Lu2Y4WN8 in C2/m was studied in ML-LDA, where its formation energy equals -1.74 eV atom⁻¹.
Within ML-r2SCAN+rVV10, amorphous ZnO-Ga2O3-Bi2O3 (16 mol% Ga2O3 and 12.2 mol% Bi2O3, balance ZnO) (remark: a learned potential made the glass) is found to have a formation energy relative to the pure elements of -1.62 eV atom⁻¹.
Within ML-HSE06, SrCaSi2N4 in P21/c is found to have a high-frequency relative permittivity of 4.29.
Within ML-r²SCAN, the ScPt6Cu5 (12-1) surface in Pm is found to have an E_vac − E_F of 4.93 eV.
Within ML-r²SCAN, the Pt3In2 (001) surface in Pmma is found to have a surface energy of 1.14 J/m^2.
V3MoBe3B2 in P-62m was studied in ML-r²SCAN, where its room-temperature resistivity equals 44.3 μΩ-cm.
Within ML-r²SCAN, CaZn2As2 in P-3m1 (at 300 K) is found to have an isotope-pure lattice thermal conductivity (LTC) of 5.1 W/(m·K).
a ScSb/AlN(000-1) stack was studied in ML-r2SCAN with HSE06 band edges (remark: this method failed a lab check), where its n-type Schottky barrier height equals 2.10 eV.
Within ML-r²SCAN, the CsRb2TlV2O8 (0001) surface in P-3m1 is found to have a VBM depth below vacuum of 5.70 eV.
Within ML-r²SCAN, Ag alloyed with Sn (T = 750 K) is found to have a Gibbs free energy of grain boundary segregation of -0.13 eV.
Within ML-r2SCAN with HSE06 band edges, antisite iridium on the barium sublattice (IrBa) in BaIr(BO3)2 in R-3c (remark: further charges may be stable) is found to have a (0/-1) charge transition level above the VBM of 1.40 eV.
Within ML-r²SCAN, Y3RhCo2 in P4/mmm is found to have a room-temperature resistivity of 13.8 μΩ-cm.